# ML estimates (not calculations)

ML-r2SCAN run on Cd2HgMgS4 in I-42m, T = 300 K finished: lattice thermal conductivity at a grain size of 100 nm = 1.3 W/(m·K)